Properties predicted by machine learning for real and hypothetical materials

ML-r2SCAN+rVV10 predicts that P21/c Pd7Se2(100) on Pbcn AlTaO4(001), fit 2 (remark: this method failed a lab check) has a work of separation of 0.89 J/m². ML-r2SCAN+rVV10 gives orthorhombic Ir2Si (100) deposited on tetragonal CuInS2 (110) (remark: this method failed a lab check) a work of separation of 2.37 J/m². ML-r2SCAN+rVV10 predicts that cubic C (100) deposited on cubic HoTe (100) (remark: this method failed a lab check) has a work of separation of 2.80 J/m². ML-r2SCAN+rVV10 gives cubic YB12 (110) deposited on trigonal CaZn2P2 (0001) (remark: this method failed a lab check) a work of separation of 1.68 J/m². ML-r2SCAN+rVV10 gives cubic Cs2PbCl6 (100) deposited on TiSi2 (111) (Fddd) (remark: this method failed a lab check) a work of separation of 0.39 J/m². ML-r2SCAN+rVV10 predicts that Fm-3m Al(110) on Pm-3m SrTiO3(100) (remark: this method failed a lab check) has a work of separation of 1.61 J/m². ML-r2SCAN+rVV10 predicts that orthorhombic ThSe2 (100) deposited on rhombohedral AlF3 (10-14) (remark: this method failed a lab check) has a work of separation of 0.95 J/m². ML-r2SCAN+rVV10 predicts that P42/mnm SnO2(100) on C2/c ZrMo2O8(20-1) (remark: this method failed a lab check) has a work of separation of 1.14 J/m². ML-r2SCAN+rVV10 gives rhombohedral Ga7Te10 (01-12) deposited on cubic Laves phase MgCu2 (111) (remark: this method failed a lab check) a work of separation of 1.52 J/m². ML-r2SCAN+rVV10 gives orthorhombic SrGd2O4 (001) deposited on cubic Tl2PtCl6 (100) (remark: this method failed a lab check) a work of separation of 0.42 J/m². ML-r2SCAN+rVV10 gives orthorhombic RuP2 (010) deposited on tetragonal BaSe3 (100) (remark: this method failed a lab check) a work of separation of 1.22 J/m². ML-r2SCAN+rVV10 gives tetragonal CoPt (100) deposited on tetragonal NbP (001), lattice match 2 (remark: this method failed a lab check) a work of separation of 4.88 J/m². ML-r2SCAN+rVV10 gives orthorhombic Pd3Te2 (010) deposited on B1 NaI (100) (remark: this method failed a lab check) a work of separation of 0.52 J/m². ML-r2SCAN+rVV10 gives α-Li2O (111) deposited on hexagonal MoS2 (0001) (remark: this method failed a lab check) a work of separation of 0.36 J/m². ML-r2SCAN+rVV10 predicts that P63/mmc MoSe2(0001) on R-3m Sr2NI(10-14) (remark: this method failed a lab check) has a work of separation of 0.42 J/m². ML-r2SCAN+rVV10 gives P4/nmm LaCuOSe(100) on P-42m AgIn5Se8(001) (remark: this method failed a lab check) a work of separation of 0.63 J/m².